Neural-network predictions for materials that may not exist (not calculations):

tetragonal Ti₃NiIn₂ (space group No. 123) by ML-r2SCAN meta-GGA -> incompressibility K 113 GPa
ScZr12In3 (space group R-3m) by ML-r2SCAN meta-GGA -> incompressibility K 93 GPa
rhombohedral RbCr(CO₃)₂ (space group No. 148) by ML-r2SCAN+U -> incompressibility K 51 GPa
monoclinic PbSnWO₆ (space group No. 15) by ML-r2SCAN+U -> incompressibility K 86 GPa
trigonal NiGeF₆ (space group No. 163) by ML-r2SCAN+U -> incompressibility K 55 GPa
tetragonal MnPd₂Cu (space group No. 139) by ML-r2SCAN meta-GGA -> incompressibility K 157 GPa
cubic InBF₄ (space group No. 197) by ML-r2SCAN meta-GGA -> incompressibility K 10 GPa
tetragonal Ti₃Cu₄Si₆ (space group No. 139) by ML-r2SCAN meta-GGA -> incompressibility K 147 GPa
tetragonal SrRhSi (space group No. 129) by ML-r2SCAN+rVV10 -> incompressibility K 34 GPa
hexagonal TiMn₂ (space group No. 194) by ML-r2SCAN meta-GGA -> incompressibility K 86 GPa
tetragonal Pd₃Te (space group No. 139) by ML-r2SCAN meta-GGA -> incompressibility K 130 GPa
rhombohedral Ti₃IrTe₆ (space group No. 148) by ML-r2SCAN meta-GGA -> incompressibility K 62 GPa
tetragonal Mn₃Mo₂P₃W (space group No. 139) by ML-r2SCAN meta-GGA -> incompressibility K 176 GPa
tetragonal AlSc₃ (space group No. 139) by ML-r2SCAN meta-GGA -> incompressibility K 67 GPa
tetragonal V₄IrRu₃ (space group No. 123) by ML-r2SCAN meta-GGA -> incompressibility K 258 GPa
tetragonal SrZn₂Ga₂ (space group No. 139) by ML-r2SCAN meta-GGA -> incompressibility K 60 GPa